Estimated by a model fitted to DFT

* monoclinic HfO2 (P21/c), C on Hf's site next to In on Hf's site: ML-predicted HSE06 hybrid DFT (remark: shallow levels aren't counted) transition level above valence band (+1/0) 0.78 eV
* diamond-cubic silicon, migration of the silver interstitial, q=0: surrogate r2SCAN meta-GGA migration barrier 0.34 eV
* 4H-SiC (P63mc), Cl on C's site next to interstitial Cr: ML-predicted HSE06 hybrid DFT (remark: shallow levels aren't counted) transition level below conduction band (+3/+2) 1.94 eV
* corundum (aluminium oxide), hydrogen–boron defect pair (H_i–B_Al): estimated HSE06 hybrid DFT binding energy (positive if they attract) (B_Al(-2) + H_i(-1) → B_Al–H_i(-3)) 0.85 eV
* wurtzite gallium(III) nitride, migration of the tungsten interstitial, q=+1: ML-estimated r2SCAN meta-GGA migration barrier 1.13 eV
* HfZrO4 (Pc), Ta on Hf's site next to Ti on Zr's site, an ordered alloy: estimated HSE06 hybrid DFT binding energy (positive if they attract) (Ta_Hf(-3) + Ti_Zr(-2) → Ta_Hf–Ti_Zr(-5)) -0.55 eV